Compound; Space group; Method; Conduction-band effective mass [m_0]
Ca3HgCl8; R-3m; ML-r²SCAN+U+rVV10; 0.6
SrInI2F; P4/nmm; ML-DFT-r2SCAN; 0.4